{"formula": "YGd2O3ClF2", "sg": "P4/nmm", "xc": "ML-r²SCAN+rVV10", "conduction-band effective mass [m_0]": 3.3}
{"formula": "Ga7SbSi8O28", "sg": "P1", "xc": "ML-r2SCAN meta-GGA", "conduction-band effective mass [m_0]": 1.13}
{"formula": "nitrate of potash (KNO3)", "sg": "Fmm2", "xc": "ML-r2SCAN meta-GGA", "conduction-band effective mass [m_0]": 3.7}
{"formula": "UY2Li3Se6", "sg": "C2/m", "xc": "ML-r2SCAN meta-GGA", "conduction-band effective mass [m_0]": 0.47}
{"formula": "Ba2GeS4", "sg": "Ama2", "xc": "ML-r2SCAN meta-GGA", "conduction-band effective mass [m_0]": 0.72}
{"formula": "nickelic sulfate (Ni2(SO4)3)", "sg": "R-3", "xc": "ML-r²SCAN+U", "conduction-band effective mass [m_0]": 10.5}
{"formula": "CsPaP2O8", "sg": "P63mc", "xc": "ML-r2SCAN meta-GGA", "conduction-band effective mass [m_0]": 26.9}
{"formula": "GaYK2Br4", "sg": "P21/m", "xc": "ML-r²SCAN+rVV10", "conduction-band effective mass [m_0]": 0.93}
{"formula": "Te12H20N4O12Cr4", "sg": "P-1", "xc": "ML-r²SCAN+rVV10", "conduction-band effective mass [m_0]": 1.09}
{"formula": "Fe2Mg7O9", "sg": "Fm-3m", "xc": "ML-r²SCAN+U", "conduction-band effective mass [m_0]": 2.41}
{"formula": "Mg3Sb2O8", "sg": "Cmce", "xc": "ML-r2SCAN meta-GGA", "conduction-band effective mass [m_0]": 0.39}
{"formula": "H13C16SNO4", "sg": "Pbam", "xc": "ML-r²SCAN+rVV10", "conduction-band effective mass [m_0]": 6.6}
{"formula": "Sn2MnO6", "sg": "P321", "xc": "ML-r²SCAN+U", "conduction-band effective mass [m_0]": 1.71}
{"formula": "TaCrNi2O6", "sg": "R3", "xc": "ML-r²SCAN+U", "conduction-band effective mass [m_0]": 3.2}
{"formula": "Bi2Sr2Te5", "sg": "P-3m1", "xc": "ML-r2SCAN meta-GGA", "conduction-band effective mass [m_0]": 0.251}
{"formula": "Ag6SeO6", "sg": "R-3", "xc": "ML-r2SCAN meta-GGA", "conduction-band effective mass [m_0]": 0.45}